Estimates, from a fitted model

compound | ML-estimated a-axis length [angstroms]
MgCdF4 (I41md) = 5.134
Gd0.93Ce0.07Ni3 (R-3m) = 5.048
La3Co29Ge4B10 (P4/nmm) = 10.62
Nd3GaP (Pm-3m) = 5.111
SrMg2Ge2 (P4/nmm) = 4.544
Na3O0.8S0.2 (P-31m) = 6.47
Y3AlC (Pm-3m) = 4.797
CeGe3Ag (P63/mmc) = 4.617
Zr0.92Ti0.08Zn2 (Fd-3m) = 7.91
Ti0.24V0.17Zr0.17Mn0.17Co0.034C0.136Fe0.08 (P63/mmc) = 6.48
Tb3Sb5O12 (I-43m) = 10.80
DyGa2Si2 (I4/mmm) = 4.134
Ba6Sr6Tl5Hg9O29 (P4/mmm) = 4.438
Sc3Sb4Tc3 (I-43d) = 9.70
TbB3 (Pm-3m) = 5.388
B9H5TlCBr5 (P4/nmm) = 11.02